compound  space group  case  theory  migration barrier [eV]
KSc2NbS4  P2/c  migration of the scandium interstitial, path: the easiest  ML-r²SCAN+rVV10 on a learned potential's paths  1.26
MgCdSe2  P-4m2  migration of the magnesium interstitial, ion charge: 2, path: the easiest  ML-HSE06 on a learned potential's paths  0.83
BaRuO3  Pnma  oxygen vacancy hopping, path: the easiest  ML-r²SCAN on a learned potential's paths  1.66
Mo3Cr4  R-3  chromium vacancy hopping, path: the easiest  ML-r²SCAN on a learned potential's paths  1.51
Nb4GeC3  P63/mmc  migration of the germanium interstitial, path: the easiest  ML-r²SCAN on a learned potential's paths  0.39
MgNi2Sn2Te2O14  P21/c  migration of the tellurium interstitial, ion charge: 3, path: the easiest  ML-r²SCAN+U on a learned potential's paths  1.37
HfO(NO3)2  P21  oxygen vacancy hopping, ion charge: -2, path: the easiest  ML-HSE06 on a learned potential's paths  0.67
LiCdFeH6  Cmcm  Li migration by the interstitial mechanism, charge: 1, path: the easiest  ML-r²SCAN+U on a learned potential's paths  0.48